1. MoO2F2 [Cmcm]: ML-r2SCAN+rVV10 valence-band hole effective mass 2.12 m0
2. film of a-Ga0.6Ti0.4O1.7 on 1L-WS2: ML-r2SCAN with hybrid band edges (remark: a learned potential made the glass; this method failed a lab check) electron barrier from WS2 into Ga0.6Ti0.4O1.7 0.59 eV
3. ScTeBr [C2/m]: ML-r2SCAN and r2SCAN+rVV10 high-frequency relative permittivity 6.76
4. BIr3O6 [R3]: ML-r2SCAN+U bulk modulus B 272 GPa
5. P-6m2 NbN(10-10) on P-3m1 Sr5Nb4O15(0001): ML-r2SCAN+rVV10 (remark: this method failed a lab check) interface separation energy 0.52 J/m²
6. BaGaF5 [P2_1]: ML-DFT-r2SCAN average electron effective mass 0.58 m0
7. ThRh3(100) [Pm-3m] on Bi2Se3O10(100) [C2/c]: ML-r2SCAN+rVV10 with HSE06 band edges (remark: this method failed a lab check) electron injection barrier 1.54 eV
8. Na2Cu2Ge4O11 [P-1], at 300 K: ML-DFT-r2SCAN lattice contribution to thermal conductivity in the isotopically pure limit 2.10 W m⁻¹ K⁻¹